{"compound": "Zn2AlSi", "space_group": "P21/m", "method": "ML-r2SCAN meta-GGA", "unscreened plasma frequency [eV]": 7.7}
{"compound": "Pd2Ta3Ga4Al", "space_group": "P-4m2", "method": "ML-r2SCAN meta-GGA", "unscreened plasma frequency [eV]": 3.0}
{"compound": "VNi3Rh", "space_group": "Cm", "method": "ML-r2SCAN meta-GGA", "unscreened plasma frequency [eV]": 3.1}
{"compound": "La3CrTe2", "space_group": "Immm", "method": "ML-r2SCAN+rVV10", "unscreened plasma frequency [eV]": 2.1}